## Sr3Ga4In2 (C2/m)
ML-DFT (r2SCAN) results
imaginary part of the interband dielectric function at 1 eV: 19.7

## TbGaMg (P6₃/mmc, hexagonal)
ML-DFT (r2SCAN) results
imaginary part of the interband dielectric function at 1 eV: 30.3

## Y₂AgGa₈ (P4/mmm, tetragonal)
ML-DFT (r2SCAN) results
imaginary part of the interband dielectric function at 1 eV: 47.6

## GeAl2 (Fd-3m)
ML-DFT (r2SCAN) results
imaginary part of the interband dielectric function at 1 eV: 79

## Yb3RuIn (Imm2)
ML-DFT (r2SCAN) results
imaginary part of the interband dielectric function at 1 eV: 37.5

## BaAg₂SbBi (P4/nmm, tetragonal)
ML-r2SCAN+rVV10 results
imaginary part of the interband dielectric function at 1 eV: 9.3

## Cu₃AsP (P4₂/nmc, tetragonal)
ML-r2SCAN+rVV10 results
imaginary part of the interband dielectric function at 1 eV: 25.2

## Hf₃Ni₂Fe (P4/mmm, tetragonal)
ML-DFT (r2SCAN) results
imaginary part of the interband dielectric function at 1 eV: 25.9

## Dy₂PdB₆ (Pbam, orthorhombic)
ML-DFT (r2SCAN) results
imaginary part of the interband dielectric function at 1 eV: 23.5

## CaLaNi₄ (F-43m, cubic)
ML-DFT (r2SCAN) results
imaginary part of the interband dielectric function at 1 eV: 45.4

## Cu₃Si₂AgPd₁₆ (C2, monoclinic)
ML-DFT (r2SCAN) results
imaginary part of the interband dielectric function at 1 eV: 42.6

## Mo₂Ir₅Pd (Amm2, orthorhombic)
ML-DFT (r2SCAN) results
imaginary part of the interband dielectric function at 1 eV: 51.3

## BaLaIn2 (P4/mmm)
ML-DFT (r2SCAN) results
imaginary part of the interband dielectric function at 1 eV: 27.7

## LiCu₂Ga₄ (P4/mmm, tetragonal)
ML-DFT (r2SCAN) results
imaginary part of the interband dielectric function at 1 eV: 26.7

## Sr₁₁Ag₄In₉ (Cmmm, orthorhombic)
ML-DFT (r2SCAN) results
imaginary part of the interband dielectric function at 1 eV: 28.6

## Ba2Pd3TaBi4 (I4/mcm)
ML-r2SCAN+rVV10 results
imaginary part of the interband dielectric function at 1 eV: 20.5

## Mg₆CoSb₂ (P-62m, hexagonal)
ML-DFT (r2SCAN) results
imaginary part of the interband dielectric function at 1 eV: 14.7

## Y₂TiAl₄Ga₂ (P4mm, tetragonal)
ML-DFT (r2SCAN) results
imaginary part of the interband dielectric function at 1 eV: 34.7

## La2Pd4In5 (Fmmm)
ML-DFT (r2SCAN) results
imaginary part of the interband dielectric function at 1 eV: 33.2

## La₃Y₅Nb₄TlRu₄ (P4/mmm, tetragonal)
ML-DFT (r2SCAN) results
imaginary part of the interband dielectric function at 1 eV: 39.2

## BeNbZn₁₀AgPt₂ (Cm, monoclinic)
ML-DFT (r2SCAN) results
imaginary part of the interband dielectric function at 1 eV: 45.6

## Ba₂Pd₄InSb₃ (P-4m2, tetragonal)
ML-DFT (r2SCAN) results
imaginary part of the interband dielectric function at 1 eV: 23.6

## AlPtGa₃ (Cmmm, orthorhombic)
ML-DFT (r2SCAN) results
imaginary part of the interband dielectric function at 1 eV: 37.3

## ONi4Ga8 (I4/mmm)
ML-DFT (r2SCAN) results
imaginary part of the interband dielectric function at 1 eV: 36.2

## ScAg₂Al (Cmcm, orthorhombic)
ML-DFT (r2SCAN) results
imaginary part of the interband dielectric function at 1 eV: 31.7

## V₁₄Cu₁₈Ag₆Au₅ (R-3m, rhombohedral)
ML-DFT (r2SCAN) results
imaginary part of the interband dielectric function at 1 eV: 48.6

## Al8Zn8Ga3Co2Cu3 (R-3m)
ML-DFT (r2SCAN) results
imaginary part of the interband dielectric function at 1 eV: 42.3

## Zr₆PdBi₂ (P-62m, hexagonal)
ML-DFT (r2SCAN) results
imaginary part of the interband dielectric function at 1 eV: 31.0

## ScCrRuSi₂ (I-4m2, tetragonal)
ML-DFT (r2SCAN) results
imaginary part of the interband dielectric function at 1 eV: 28.7

## Li₃ScBi₂ (P-3m1, trigonal)
ML-DFT (r2SCAN) results
imaginary part of the interband dielectric function at 1 eV: 3.40

## BaY₄Ga₅ (P4/mmm, tetragonal)
ML-DFT (r2SCAN) results
imaginary part of the interband dielectric function at 1 eV: 31.9

## Mg₂YSi (Amm2, orthorhombic)
ML-DFT (r2SCAN) results
imaginary part of the interband dielectric function at 1 eV: 24.3